# Surrogate-model predictions for materials that may not exist (not first-principles results)

In7Al6RhO21 (space group No. 2), V_{Al}^{0} defect, at the Al-rich extreme
functional: ML-DFT (r2SCAN)
defect formation enthalpy ΔHf: 10.10 eV

Dy2PbLa (space group No. 141), V_{La}^{0} defect, at the La-rich extreme
functional: ML-r²SCAN+rVV10
defect formation enthalpy ΔHf: 1.65 eV

Al2SiN (space group R-3m), neutral Al vacancy, Al-rich
functional: ML-DFT (r2SCAN)
defect formation enthalpy ΔHf: 0.60 eV

La4AgGa5 (space group No. 123), V_{Ga}^{0} defect, at the Ga-rich extreme
functional: ML-DFT (r2SCAN)
defect formation enthalpy ΔHf: 1.01 eV

Ti2GeN (space group P63/mmc), neutral N vacancy, N-rich
functional: ML-DFT (r2SCAN)
defect formation enthalpy ΔHf: 4.15 eV

Sr4Al2CN (space group P-3), neutral Al vacancy, Al-rich
functional: ML-DFT (r2SCAN)
defect formation enthalpy ΔHf: 1.21 eV

Na2LiGaP2 (space group No. 72), V_{P}^{0} defect, at the P-rich extreme
functional: ML-r²SCAN+rVV10
defect formation enthalpy ΔHf: 2.95 eV

Rb2Np3Te6 (space group No. 12), V_{Rb}^{0} defect, at the Rb-rich extreme
functional: ML-DFT (r2SCAN)
defect formation enthalpy ΔHf: 2.66 eV